Predictions of a model fitted to DFT for real and hypothetical materials.

ML-r2SCAN+U run on SrCaNi3O8 (C2/c, No. 15) finished: bulk modulus −V(∂P/∂V) = 89 GPa
ML-r2SCAN run on Al3Ag12Pd15Pt4 (C2/m, No. 12) finished: bulk modulus −V(∂P/∂V) = 155 GPa
ML-r2SCAN run on PtNiAl (P3m1, No. 156) finished: bulk modulus −V(∂P/∂V) = 201 GPa
ML-r2SCAN run on Y2Ir2Ge (C2/c) finished: bulk modulus −V(∂P/∂V) = 128 GPa
ML-r2SCAN run on CuPd (Pnma, No. 62) finished: bulk modulus −V(∂P/∂V) = 174 GPa
ML-r2SCAN run on Mg8RhIn5 (I-4, No. 82) finished: bulk modulus −V(∂P/∂V) = 49 GPa
ML-r2SCAN run on Sr3YSn3Pd4Au10 (P3, No. 143) finished: bulk modulus −V(∂P/∂V) = 86 GPa
ML-r2SCAN+rVV10 run on Zr3TiSe2S6 (Pbcn, No. 60) finished: bulk modulus −V(∂P/∂V) = 32 GPa
ML-r2SCAN run on Tb2Cu2Si (C2/m, No. 12) finished: bulk modulus −V(∂P/∂V) = 85 GPa
ML-r2SCAN+rVV10 run on Sn2Ru (I4/mmm, No. 139) finished: bulk modulus −V(∂P/∂V) = 114 GPa
ML-r2SCAN run on Ca5Ga10Au12 (P4/m, No. 83) finished: bulk modulus −V(∂P/∂V) = 86 GPa
ML-r2SCAN run on La5Rh (R-3m, No. 166) finished: bulk modulus −V(∂P/∂V) = 26 GPa
ML-r2SCAN run on MnRh3As (I4mm, No. 107) finished: bulk modulus −V(∂P/∂V) = 185 GPa
ML-r2SCAN run on CaTh2Ge2 (P4/mbm, No. 127) finished: bulk modulus −V(∂P/∂V) = 76 GPa
ML-r2SCAN+U run on Mg3Ni2O7 (Cmc2_1, No. 36) finished: bulk modulus −V(∂P/∂V) = 176 GPa
ML-r2SCAN+rVV10 run on CoTaSe4 (Pmn2_1, No. 31) finished: bulk modulus −V(∂P/∂V) = 34 GPa